Estimated by a model fitted to DFT

Q: What does ML-estimated HSE06 give for Cd at a site normally held by In next to the Sr_In substitutional defect in zinc-blende InP [F-43m]?
A: The binding energy, neutral complex from neutral partners is 0.56 eV.

Q: What does ML-HSE06 give for Nb occupying one Hf site as a nearest neighbour of Nb occupying one Hf site in monoclinic HfO2 [P21/c]?
A: The fixed-charge binding energy (q = 0) is 0.13 eV.

Q: What does ML-HSE give for Se on Si's site next to vanadium (V, which isn't a vacancy) on Si's site in zinc-blende SiGe [F-43m] (an ordered alloy)?
A: The pairing energy for Se$_\text{Si}^{0}$ + vanadium$_\text{Si}^{-}$ -> (Se$_\text{Si}$–vanadium$_\text{Si}$)$^{-}$ (> 0 is attractive) is 0.28 eV.

Task: estimate the ML-estimated HSE06 result for the Be_Zr-K_i complex in monoclinic ZrO2 [P21/c].
Answer: binding energy for E_F pinned at the host's own trapped hole's level 0.82 eV

Task: estimate the ML-predicted HSE06 result for substitutional Bi on the Ge site paired with Be substituting for Ge at nearest-neighbour distance in diamond-cubic Ge [Fd-3m].
Answer: binding energy with the Fermi level at the valence band's top 0.83 eV

Q: What does ML-predicted HSE06 give for Ge in place of one C atom paired with interstitial Be in beta-SiC?
A: The neutral binding energy is 0.31 eV.

Task: estimate the surrogate HSE06 result for B substituting for Si paired with a Lu atom occupying a Si site in α-quartz SiO2.
Answer: complex binding energy for total charge +1 1.77 eV

Q: What does ML-estimated HSE06 give for the V_Y-C_i complex in bixbyite Y2O3?
A: The binding energy (positive if they attract) (v_Y(-1) + C_i(+4) → v_Y–C_i(+3)) is 4.17 eV.

Q: What does ML-HSE06 give for the first-neighbour pair formed by one Sn atom in place of a host Ga atom and Ba on the In sublattice in CuAu-I ordered InGaAs2 [P-4m2] (an ordered alloy)?
A: The charge-conserving binding energy for Ba_In(-1) + Sn_Ga(+1) → Ba_In–Sn_Ga(0) is 0.24 eV.

Task: estimate the estimated HSE06 result for a nearest-neighbor pair of a lanthanum atom occupying a silicon site and a hafnium atom occupying a silicon site in beta-Si3N4 [P63/m].
Answer: association energy for Hf_Si(0) + La_Si(0) → Hf_Si–La_Si(0) 0.36 eV

Q: What does ML-estimated HSE06 give for Na on B's site next to interstitial Cl in cubic BN?
A: The binding energy (positive if they attract) (Na_B(-2) + Cl_i(+1) → Na_B–Cl_i(-1)) is 2.87 eV.

Task: estimate the ML-HSE06 result for the nearest-neighbour pair of Sn on the In sublattice and one Na atom in place of a host In atom in bixbyite In2O3 [Ia-3].
Answer: association energy for Na_In(0) + Sn_In(+1) → Na_In–Sn_In(+1) 0.3 eV

Task: estimate the surrogate HSE06 result for the K_i-Na_i pair in wurtzite AlN [P63mc].
Answer: neutral complex dissociation energy 1.44 eV

Q: What does ML-predicted HSE06 give for a vacancy of F next to interstitial O in CaF2 [Fm-3m]?
A: The binding energy of the pair in charge state -1 is 2.38 eV.

Q: What does estimated HSE06 give for Hf on Ga's site next to Mg on Ga's site in wurtzite GaN?
A: The binding energy associated with Hf_Ga(+1) + Mg_Ga(-1) → Hf_Ga–Mg_Ga(0) is 0.54 eV.

Q: What does ML-estimated HSE06 give for the nearest-neighbour pair of an interstitial Cu atom and an extra N atom between lattice sites in anatase TiO2?
A: The binding energy (positive if they attract) (Fermi level at mid-gap) is -0.17 eV.

Q: What does ML-predicted HSE06 give for the Be_Cu-Si_Cu complex in Cu2O [Pn-3m]?
A: The binding energy for E_F pinned at the conduction band's bottom is 0.33 eV.

Q: What does ML-predicted HSE06 give for the C_O-V_Sn complex in litharge-type SnO?
A: The complex binding energy, C_O(+4) + v_Sn(-2) + h⁺ → C_O–v_Sn(+3) is 4.01 eV.

Task: estimate the estimated HSE06 result for C substituting for Al with an interstitial Al atom as its nearest neighbour in alpha-Al2O3 [R-3c].
Answer: binding energy for all-neutral constituents 9.74 eV

Task: estimate the estimated HSE06 result for the Cu_La-W_Al pair in rhombohedral LaAlO3.
Answer: binding energy with the Fermi level at mid-gap 1.49 eV

Q: What does ML-estimated HSE06 give for the nearest-neighbour configuration of interstitial Cu and B occupying one C site in diamond?
A: The binding energy (positive if they attract) (Fermi level at the valence band's top) is 1.64 eV.

Q: What does surrogate HSE06 give for the Ca_Ti-Si_Sr pair in antiferrodistortive SrTiO3?
A: The binding energy (positive if they attract) (Ca_Ti(-2) + Si_Sr(+1) → Ca_Ti–Si_Sr(-1)) is 0.37 eV.

Q: What does ML-HSE06 give for La substituting for Zr paired with interstitial O in HfZrO4 [Pc] (an ordered alloy)?
A: The association energy for La_Zr(-1) + O_i(0) → La_Zr–O_i(-1) is 0.46 eV.

Task: estimate the surrogate HSE06 result for a complex of Ag on the Si site and a Pd atom occupying a Si site in silicon.
Answer: binding energy (positive if they attract) (between neutral defects) 1.58 eV

Q: What does ML-HSE06 give for substitutional Y on the Si sublattice paired with a vacancy on the Si site in Si2N2O [Cmc21]?
A: The fixed-charge binding energy for Y_Si(-1) + v_Si(0) → Y_Si–v_Si(-1) is 1.86 eV.

Task: estimate the ML-HSE06 result for F on Te's site next to Si on Cd's site in zinc-blende CdTe.
Answer: binding energy of the +1 complex 1.1 eV

Task: estimate the surrogate HSE06 result for the Ge vacancy next to interstitial Mn in rutile GeO2.
Answer: defect-pair binding energy for v_Ge(0) + Mn_i(+2) → v_Ge–Mn_i(+2) 4.57 eV

Q: What does ML-predicted HSE06 give for a Si_O substitution beside Al replacing a Zn atom in wurtzite ZnO?
A: The binding energy (positive if they attract) (Al_Zn(+1) + Si_O(+2) → Al_Zn–Si_O(+3)) is -1.04 eV.